Estimates for ideal, clean interfaces

Formula; Functional; Remark; Work of separation [J/m²]
hexagonal dihafnium sulfide (0001) on a cubic calcium(111) substrate; ML-estimated r2SCAN+rVV10; -; 2.54
cubic potassium hexachlorostannate (110) on a cubic rubidium hexachlorotellurate (110) substrate; ML-estimated r2SCAN+rVV10; -; 0.34
body-centered tetragonal indium(001) on a hexagonal rhenium(0001) substrate; ML-estimated r2SCAN+rVV10; -; 2.71
P4/mmm TiAl(001) on P-3m1 SrMg2Sb2(0001); ML-estimated r2SCAN+rVV10; this method failed a lab check: work of separation; 2.03
cubic magnesium sulfide (100) on a monoclinic yttrium tantalate (001) substrate; ML-estimated r2SCAN+rVV10; -; 1.54
R-3 Pd20Te7(01-12) on Pm-3m TbMg(100); ML-estimated r2SCAN+rVV10; -; 3.38
Ir(111) on MgSiN2(100) (β-NaFeO2 structure); ML-estimated r2SCAN+rVV10; this method failed its lab check; 2.51
monoclinic Sr2Ru3O10(10-1) on a tetragonal Bi2OS2(001) substrate; ML-estimated r2SCAN+rVV10; this method failed a lab check: work of separation; 0.85
cubic iridium(111) on an AuCu3-type TmIn3(100) substrate; ML-estimated r2SCAN+rVV10; -; 3.78
rutile ruthenium dioxide (101) on an α-Mg3Sb2(01-11) substrate; ML-estimated r2SCAN+rVV10; this method failed a lab check: work of separation; 1.89
tetragonal Ta2Ni(110) on an orthorhombic IrGe(001) substrate; ML-estimated r2SCAN+rVV10; -; 4.82
rhombohedral gallium oxide (01-12) on a triclinic HZO(001) [baddeleyite (001)] substrate; ML-estimated r2SCAN+rVV10; -; 2.54
hexagonal LaGa2(10-12) on a tetragonal AlInAs2(001) [zincblende (100)] substrate; ML-estimated r2SCAN+rVV10; this method failed a lab check: work of separation; 1.88
orthorhombic zinc orthostannate (010) [spinel (110)] on a cubic MgRh2O4(110) substrate; ML-estimated r2SCAN+rVV10; -; 2.86
P-421m BaTe3(100) on P6322 BaAl2O4(0001); ML-estimated r2SCAN+rVV10; -; 0.41
bcc niobium(110) on a cubic ScPt3(111) substrate; ML-estimated r2SCAN+rVV10; -; 4.5
Pmmn CuTe(001) on I4/mmm TiGa3(112); ML-estimated r2SCAN+rVV10; -; 0.74
cubic V3Sb(110) on an orthorhombic dicobalt silicide (100) substrate; ML-estimated r2SCAN+rVV10; -; 6.01
fcc cobalt(100) on an orthorhombic Nb2B3(111) substrate; ML-estimated r2SCAN+rVV10; -; 4.03
C15 YNi2(110) on a chalcopyrite silver aluminum telluride (110) substrate; ML-estimated r2SCAN+rVV10; this method failed a lab check: work of separation; 2.23
MAX-phase V2GaC(0001) on a hexagonal copper(II) sulfide (0001) substrate; ML-estimated r2SCAN+rVV10; -; 4.85
palladium silicide (0001)/iron(110) interface; ML-estimated r2SCAN+rVV10; this method has passed no lab check, and failed one on pairs that react; 3.45
monoclinic tantalum diantimonide (20-1) on a bcc tantalum(100) substrate; ML-estimated r2SCAN+rVV10; -; 2.79
bcc chromium(100) on a hexagonal Nb3Te4(10-10) substrate; ML-estimated r2SCAN+rVV10; -; 1.6